Predictions of a model fitted to DFT for real and hypothetical materials (not simulated directly):

With ML-r²SCAN, we obtain for a solid solution of calcium in ruthenium at a temperature of 850 K a grain boundary segregation free energy of -1.12 eV.